Rough figures, taken from calculations and perturbed at random.

Here the binding energy Eb for EF at midgap (energy released on pairing) for a vacancy–H defect pair (Vac_C–H_i) in 3C-SiC (F-43m) is given by approximate HSE06 as 1.19 eV.
In approximate HSE06, the binding energy Eb for neutral defects (energy released on pairing) associated with a C–C defect pair (C_P–C_P) in InP (remark: the host may rearrange around C_P–C_P(0)) is about 0.66 eV.
Turning to an O–O defect pair (O_i–O_i) in alpha-Al2O3, the approximate HSE06 (0/-2) transition level below the conduction band amounts to 4.3 eV.
In the approximate HSE06 description of a Cu–Zn defect pair (Cu_Ga–Zn_Ga) in GaAs, the (-2/-3) triple acceptor level below the conduction band is 0.5 eV.
According to approximate r2SCAN, the barrier to long-range migration in three dimensions for O_i migration in ZnTe (neutral) equals 1.03 eV.
This section concerns Sb replacing Ge on the amorphous side of the Ti0.50(Si,Ge)0.50/Si0.5Ge0.5 contact (site 24 of wide sample 6, 7-fold Ti coordination), whose segregation energy E_seg from the bulk in approximate r2SCAN (VASP, relaxed) is -0.97 eV.
Note on migration of the Zr_Pt–Vac_Pt pair in Pt: Eb(sol–vac) (attraction positive) with approximate r2SCAN is -0.1 eV.
